Estimated by a model fitted to DFT

{"formula": "YOF", "sg": "R-3m", "case": "Mn migration by the vacancy mechanism, rhombohedral, on Y's site, paired with a vacancy of Y, charge +1", "xc": "ML-predicted r²SCAN", "migration barrier [eV]": 3.36}
{"formula": "HfO2", "sg": "Pca21", "case": "Mn migration by the interstitial mechanism, polar orthorhombic, charge +1", "xc": "surrogate HSE06", "migration barrier [eV]": 2.41}
{"formula": "SiC", "sg": "F-43m", "case": "Ti migration by the vacancy mechanism, 3C, on Si's site, paired with a vacancy of Si, charge +1", "xc": "ML-predicted r²SCAN", "migration barrier [eV]": 5.88}
{"formula": "rhombohedral TaLiO3", "case": "Pd(i) migration, net charge 0", "xc": "ML-estimated r²SCAN", "migration barrier [eV]": 0.8}
{"formula": "rock-salt MgO", "case": "chlorine–vacancy pair moving on the oxygen sublattice, triply positive", "xc": "ML-predicted r²SCAN", "migration barrier [eV]": 2.23}
{"formula": "Si", "sg": "Fd-3m", "case": "Fe migration by the vacancy mechanism, diamond-cubic, on Si's site, paired with a vacancy of Si, charge +1", "xc": "surrogate HSE06", "migration barrier [eV]": 1.44}
{"formula": "C54 TiSi2", "case": "cobalt–vacancy pair moving on the silicon sublattice", "xc": "ML-predicted r²SCAN", "migration barrier [eV]": 1.15}
{"formula": "zinc-blende ZnS", "case": "Ti(i) migration, doubly positive", "xc": "ML-estimated r²SCAN", "migration barrier [eV]": 1.2}
{"formula": "orthorhombic Si2N2O", "case": "Ga(i) migration, triply positive", "xc": "ML-predicted r²SCAN", "migration barrier [eV]": 0.71}
{"formula": "zinc-blende ZnSe", "case": "Fe(i) migration, doubly positive", "xc": "surrogate r²SCAN", "migration barrier [eV]": 0.56}
{"formula": "GeO2", "sg": "P42/mnm", "case": "I migration by the interstitial mechanism, rutile, charge +1", "xc": "ML-r²SCAN", "migration barrier [eV]": 0.96}
{"formula": "SnO", "sg": "P4/nmm", "case": "Cr migration by the interstitial mechanism, tetragonal, charge +2", "xc": "estimated r²SCAN", "migration barrier [eV]": 0.69}
{"formula": "zinc-blende BAs", "case": "interstitial vanadium diffusion, singly negative", "xc": "ML-predicted r²SCAN", "migration barrier [eV]": 2.31}
{"formula": "ordered ferroelectric ZrHfO4", "case": "Mn(i) migration, triply positive", "xc": "ML-predicted r²SCAN", "migration barrier [eV]": 2.22}
{"formula": "hexagonal La2O3", "case": "As(i) migration, net charge +5", "xc": "surrogate r²SCAN", "migration barrier [eV]": 1.99}
{"formula": "ordered zinc-blende SiGe", "case": "La(i) migration, singly positive", "xc": "estimated r²SCAN", "migration barrier [eV]": 1.61}